## Cs3Cd2I2F5 [I4/mmm]
ML-r2SCAN+rVV10 shifted to the HSE06 gap results
limiting efficiency of a 0.5-micrometre-thick solar cell based on the direct absorption spectrum: 0.3 %

## trigonal Mn2O9Rb14 [P-3]
ML-r2SCAN+U shifted to the HSE06 gap results
limiting efficiency of a 0.5-micrometre-thick solar cell based on the direct absorption spectrum: 17.8 %

## triclinic F3IPt [P1]
ML-r2SCAN+rVV10 shifted to the HSE06 gap results
limiting efficiency of a 0.5-micrometre-thick solar cell based on the direct absorption spectrum: 15.1 %

## monoclinic CeLa2Rb2S6 [C2/m]
ML-r2SCAN+rVV10 shifted to the HSE06 gap results
limiting efficiency of a 0.5-micrometre-thick solar cell based on the direct absorption spectrum: 6.2 %

## orthorhombic Ni4O6Pt [Pmmm]
ML-r2SCAN shifted to the HSE06 gap results
limiting efficiency of a 0.5-micrometre-thick solar cell based on the direct absorption spectrum: 1.8 %

## monoclinic Ag2CaMn2O10V3 [C2]
ML-r2SCAN+U shifted to the HSE06 gap results
limiting efficiency of a 0.5-micrometre-thick solar cell based on the direct absorption spectrum: 18.2 %

## C7H4FeO2Te [C2/c]
ML-r2SCAN+rVV10 shifted to the HSE06 gap results
limiting efficiency of a 0.5-micrometre-thick solar cell based on the direct absorption spectrum: 2.2 %

## monoclinic BSbSe4Sn [P2_1]
ML-r2SCAN+rVV10 shifted to the HSE06 gap results
limiting efficiency of a 0.5-micrometre-thick solar cell based on the direct absorption spectrum: 17.9 %

## tetragonal AgBa8P5 [I-4]
ML-r2SCAN+rVV10 shifted to the HSE06 gap results
limiting efficiency of a 0.5-micrometre-thick solar cell based on the direct absorption spectrum: 29.1 %

## Na6UO6 [R-3]
ML-r2SCAN shifted to the HSE06 gap results
limiting efficiency of a 0.5-micrometre-thick solar cell based on the direct absorption spectrum: 0.0 %

## orthorhombic CdGeO4Zn [Cmc2_1]
ML-r2SCAN+U shifted to the HSE06 gap results
limiting efficiency of a 0.5-micrometre-thick solar cell based on the direct absorption spectrum: 2.1 %

## rhombohedral B4Ga3LaO12 [R32]
ML-r2SCAN shifted to the HSE06 gap + SOC results
limiting efficiency of a 0.5-micrometre-thick solar cell based on the direct absorption spectrum: 0.0 %

## monoclinic As2Cs2S6U [C2/m]
ML-r2SCAN+rVV10 shifted to the HSE06 gap results
limiting efficiency of a 0.5-micrometre-thick solar cell based on the direct absorption spectrum: 13.3 %

## Al3CdH5O8 [Fmmm]
ML-r2SCAN shifted to the HSE06 gap results
limiting efficiency of a 0.5-micrometre-thick solar cell based on the direct absorption spectrum: 0.0 %

## monoclinic CsHHf2N8 [Pc]
ML-r2SCAN+rVV10 shifted to the HSE06 gap results
limiting efficiency of a 0.5-micrometre-thick solar cell based on the direct absorption spectrum: 2.2 %

## tetragonal AlLa5Te8 [I-4]
ML-r2SCAN+rVV10 shifted to the HSE06 gap results
limiting efficiency of a 0.5-micrometre-thick solar cell based on the direct absorption spectrum: 22.3 %